Estimated by a model fitted to DFT

## Fm-3m Ag(110) on Fm-3m NiSi2(110)
surrogate r²SCAN+rVV10 results
work of separation: 1.82 J/m²

## lanthanum(111) coating on Pb-terminated lead titanate (100)
surrogate r²SCAN+rVV10 results
remark: this method failed a lab check: a work of adhesion's change between two substrates
work of separation: 1.42 J/m²

## tetragonal Hf5Te4(110) on top of monoclinic arsenic telluride (001)
surrogate r²SCAN+rVV10 results
remark: this method failed a lab check: work of separation
work of separation: 0.76 J/m²

## orthorhombic calcium zirconate (001) on top of cubic KHgF3(110)
surrogate r²SCAN+rVV10 results
work of separation: 1.68 J/m²

## orthorhombic perovskite SRO(100) on top of cubic rubidium auride oxide (110)
surrogate r²SCAN+rVV10 results
remark: this method failed a lab check: work of separation
work of separation: 1.87 J/m²

## tantalum nitride (10-11) (P-6m2) on top of tetragonal silver indium sulfide (110)
surrogate r²SCAN+rVV10 results
remark: this method failed a lab check: work of separation
work of separation: 2.97 J/m²

## orthorhombic nickel monosilicide (111) on top of cubic zirconia(111)
surrogate r²SCAN+rVV10 results
remark: this method failed a lab check: work of separation
work of separation: 1.5 J/m²

## hexagonal cobalt(0001) on top of tetragonal tin(100)
surrogate r²SCAN+rVV10 results
work of separation: 2.74 J/m²

## P63/mmc Ru(10-10) on P21212 Pd7Se4(110)
surrogate r²SCAN+rVV10 results
work of separation: 3.37 J/m²

## α-Ta(111) on top of L12 NbRh3(111)
surrogate r²SCAN+rVV10 results
work of separation: 4.69 J/m²

## α-W(110) on top of hexagonal Ru7B3(10-10)
surrogate r²SCAN+rVV10 results
work of separation: 5.62 J/m²

## cubic Sc3InN(100) on top of tantalum nitride (11-20) (P-62m)
surrogate r²SCAN+rVV10 results
work of separation: 3.34 J/m²

## hexagonal LaCu2(0001) on top of hexagonal tantalum diboride (10-11)
surrogate r²SCAN+rVV10 results
work of separation: 2.82 J/m²

## Pnma NiGe(001) on R-3m RbErS2(0001)
surrogate r²SCAN+rVV10 results
remark: this method failed a lab check: work of separation
work of separation: 0.31 J/m²

## yttrium(0001) coating on lanthanum phosphate (001)
surrogate r²SCAN+rVV10 results
remark: this method failed a lab check: a work of adhesion's change between two substrates
work of separation: 1.42 J/m²

## P-3m1 Ag2BaS2(10-11) on Pnma BeAl2O4(100)
surrogate r²SCAN+rVV10 results
work of separation: 1.34 J/m²